Machine-learning estimates, not calculations

Within ML-estimated r2SCAN+rVV10, P213 CoSi(100) on Fm-3m LiCl(100) (remark: this method failed a lab check: work of separation) is found to have an ideal work of separation (W$_{sep}$) of 0.4 J/m2.

the cubic NiAl(110)/rhombohedral RbSmSe$_{2}$(10$\bar{1}$4) interface was studied in ML-estimated r2SCAN+rVV10 (remark: this method failed a lab check: work of separation), where its ideal work of separation (W$_{sep}$) equals 0.7 J/m2.

Pm-3m TiIr3(100) on P4/mmm PdHg(110) was studied in ML-estimated r2SCAN+rVV10, where its ideal work of separation (W$_{sep}$) equals 3.4 J/m2.

the monoclinic NbAs$_{2}$(20$\bar{1}$)/fcc Al(111) interface was studied in ML-estimated r2SCAN+rVV10, where its ideal work of separation (W$_{sep}$) equals 1.8 J/m2.

the hexagonal Nb$_{5}$N$_{6}$(10$\bar{1}$0)/hexagonal WN(10$\bar{1}$0) interface was studied in ML-estimated r2SCAN+rVV10, where its ideal work of separation (W$_{sep}$) equals 2.6 J/m2.

the hexagonal Tc(10$\bar{1}$1)/tetragonal CuAu(110) interface was studied in ML-estimated r2SCAN+rVV10, where its ideal work of separation (W$_{sep}$) equals 4.1 J/m2.

Cmcm LaRh(010) on Pm-3m ZrRh3(111) was studied in ML-estimated r2SCAN+rVV10, where its ideal work of separation (W$_{sep}$) equals 2.8 J/m2.

Ba(110) on TiO2-terminated BaTiO$_{3}$(001) (cubic perovskite structure) was studied in ML-estimated r2SCAN+rVV10 (remark: this method failed a lab check: a work of adhesion's change between two substrates), where its separation work equals 2.3 J/m2.

Within ML-estimated r2SCAN+rVV10, Li(110) on LiF(001) (rock salt structure) (remark: this method failed a lab check: a work of adhesion's change between two substrates) is found to have a separation work of 0.4 J/m2.

Within ML-estimated r2SCAN+rVV10, the cubic C(100)/fluorite CaF$_{2}$(110) interface is found to have an ideal work of separation (W$_{sep}$) of 0.6 J/m2.

Within ML-estimated r2SCAN+rVV10, Fd-3m TiW(110) [bcc (110)] on F-43m InAs(100) (remark: this method failed a lab check: work of separation) is found to have an ideal work of separation (W$_{sep}$) of 2.7 J/m2.

Within ML-estimated r2SCAN+rVV10, the cubic LuS(100)/rhombohedral NaErS$_{2}$(10$\bar{1}$4) interface (remark: this method failed a lab check: work of separation) is found to have an ideal work of separation (W$_{sep}$) of 0.9 J/m2.

Within ML-estimated r2SCAN+rVV10, R-3m RbHoS2(0001) on R-3m RbSmO2(10-14) is found to have an ideal work of separation (W$_{sep}$) of 0.4 J/m2.

La(001) on LiGaO$_{2}$(100) (β-NaFeO2 structure) was studied in ML-estimated r2SCAN+rVV10 (remark: this method failed a lab check: a work of adhesion's change between two substrates), where its separation work equals 2.5 J/m2.

the hexagonal Ta$_{2}$AlC(0001)/rhombohedral KLaTe$_{2}$(10$\bar{1}$4) interface was studied in ML-estimated r2SCAN+rVV10 (remark: this method failed a lab check: work of separation), where its ideal work of separation (W$_{sep}$) equals 1.4 J/m2.

R-3m RbDyO2(10-14) on C2/c Ba2ZnO3(001) was studied in ML-estimated r2SCAN+rVV10, where its ideal work of separation (W$_{sep}$) equals 0.8 J/m2.

the tetragonal Hf$_{3}$Si$_{2}$(110)/rhombohedral Al$_{6}$Ge$_{5}$(10$\bar{1}$1) interface was studied in ML-estimated r2SCAN+rVV10 (remark: this method failed a lab check: work of separation), where its ideal work of separation (W$_{sep}$) equals 3.8 J/m2.

the orthorhombic BaPd(010)/orthorhombic HfSi$_{2}$(010) interface was studied in ML-estimated r2SCAN+rVV10, where its ideal work of separation (W$_{sep}$) equals 1.6 J/m2.

Within ML-estimated r2SCAN+rVV10, Im-3m Ir3Ge7(100) on Pa-3 FeS2(100) (remark: this method failed a lab check: work of separation) is found to have an ideal work of separation (W$_{sep}$) of 1.5 J/m2.

the monoclinic Ta$_{2}$Te$_{3}$(20$\bar{1}$)/orthorhombic KCuO$_{2}$(010) interface was studied in ML-estimated r2SCAN+rVV10 (remark: this method failed a lab check: work of separation), where its ideal work of separation (W$_{sep}$) equals 0.2 J/m2.

the orthorhombic OsP$_{2}$(010)/hexagonal SrAs(10$\bar{1}$0) interface was studied in ML-estimated r2SCAN+rVV10, where its ideal work of separation (W$_{sep}$) equals 1.5 J/m2.

Pt$_{3}$Sn(111) on NiSi(210) (MnP structure) was studied in ML-estimated r2SCAN+rVV10 (remark: this method has passed no lab check, and failed one on pairs that react), where its separation work equals 3.2 J/m2.

Within ML-estimated r2SCAN+rVV10, the C15 ZrW$_{2}$(110)/cubic Dy$_{2}$O$_{3}$(110) interface (remark: this method failed a lab check: work of separation) is found to have an ideal work of separation (W$_{sep}$) of 2.5 J/m2.

Within ML-estimated r2SCAN+rVV10, Zr(0001) on HfGeO$_{4}$(001) (scheelite structure) (remark: this method failed a lab check: a work of adhesion's change between two substrates) is found to have a separation work of 3.9 J/m2.

Within ML-estimated r2SCAN+rVV10, the cubic LaMg(110)/wurtzite-derived Zn$_{2}$PN$_{3}$(100) interface (remark: this method failed a lab check: work of separation) is found to have an ideal work of separation (W$_{sep}$) of 2 J/m2.

the tetragonal PdHg(110)/cubic ZrRh$_{3}$(111) interface was studied in ML-estimated r2SCAN+rVV10, where its ideal work of separation (W$_{sep}$) equals 3 J/m2.

the cubic Ba$_{3}$SnO(111)/hexagonal Ti(0001) interface was studied in ML-estimated r2SCAN+rVV10, where its ideal work of separation (W$_{sep}$) equals 2.3 J/m2.

the hexagonal Sm(0001)/TiSi$_{2}$(010) (Fddd) interface was studied in ML-estimated r2SCAN+rVV10, where its ideal work of separation (W$_{sep}$) equals 2.8 J/m2.

P-421c Pd4S(001) on I4/mcm Ir3Si(001) was studied in ML-estimated r2SCAN+rVV10, where its ideal work of separation (W$_{sep}$) equals 4.4 J/m2.

Within ML-estimated r2SCAN+rVV10, K(110) on Sc$_{2}$O$_{3}$(110) (bixbyite structure) (remark: this method failed a lab check: a work of adhesion's change between two substrates) is found to have a separation work of 0.6 J/m2.

Within ML-estimated r2SCAN+rVV10, the rhombohedral Zr$_{3}$O(0001)/orthorhombic SrCaGe(001) interface (remark: this method failed a lab check: work of separation) is found to have an ideal work of separation (W$_{sep}$) of 1.7 J/m2.

the cubic Ca(100)/cubic SrTl(110) interface was studied in ML-estimated r2SCAN+rVV10, where its ideal work of separation (W$_{sep}$) equals 1.1 J/m2.